Provenance: each value below was estimated by a machine-learned model emulating the named method, and none was calculated or measured. Some random noise has been added.

[surrogate r2SCAN] The segregation energy per atom (most stable interface position minus a position inside the semiconductor) for an interstitial ruthenium atom where Pd (fcc) meets Si(111) (remark: an idealized interface) is about -2.1 eV.
Based on surrogate r2SCAN, the interface segregation energy (referenced to the dopant inside the semiconductor, negative if the best interface site attracts it) for a single oxygen interstitial at the interface of SiGe(001) with an overlayer of ZrSi2 (remark: an idealized interface) is estimated at about -0.90 eV.
The entry for the Na_i defect at the Ir/Si(001) interface (remark: an idealized interface) records the surrogate r2SCAN segregation energy as -1.82 eV.
The surrogate r2SCAN prediction for the interfacial segregation energy of an interface between Pb (fcc) and Si(110) containing the chlorine interstitial (remark: an idealized interface) is -3.3 eV.
Q: What is the surrogate r2SCAN segregation energy for a single hydrogen interstitial at the plane of contact between a-In0.9P0.1O1.6 and Si(001) (remark: an idealized interface; a learned potential made the glass)? A: -2.2 eV.
